crystal & symmetry & case & theory & remark & result \\
\hline
hexagonal WN(10-10) on an orthorhombic Sr$_3$P$_4$(010) substrate & - & - & ML-r2SCAN+rVV10 with HSE06 band edges & this method failed a lab check & electron barrier 0.85 eV \\
K3BaSr2Co3H18 & F-43m & - & ML-HSE & - & estimated band gap 4.09 eV \\
interface between YTaO$_4$ and InGaAs$_2$ & - & - & ML-r2SCAN with hybrid band edges & a learned potential made the glass; this method failed a lab check & electron barrier 2.50 eV \\
Li$_3$Ni$_3$O$_4$ & P222 & - & ML-HSE & - & estimated band gap 1.99 eV \\
Cu2CdGeTe2S2 & C2 & Ni on Cu's site, in the growth that favours it most & ML-r2SCAN with HSE06 band edges & further charges may be stable & formation energy with Fermi level in mid gap 0.69 eV \\
Sr$_4$Mn$_6$NbCo$_6$O$_{27}$ & R3m & - & ML-r2SCAN+U & - & hole mass 6.4 m_e \\
CaZnO$_2$ & Pmc2$_1$ & - & ML-r²SCAN & - & mean linear thermal expansion at 300 K 6.4 ppm/K \\
Ba2NiPtO6 & P-3m1 & - & ML-r2SCAN+U and HSE06 & - & electronic permittivity 4.98 \\
YPdScTe3 & P21/m & - & ML-r2SCAN+rVV10 & - & formation energy -1.29 eV per atom \\
Co$_2$Pd$_3$ & I4/mmm & - & ML-GGA-PBEsol & - & shear modulus 81 GPa \\
BiCoSnO$_5$ & C2/c & - & ML-r2SCAN+U & - & hole mass 3.22 m_e \\
Zr6In6Ga10Ni12Ag15 & P-3m1 & - & ML-r²SCAN & - & estimated band gap 0.00 eV \\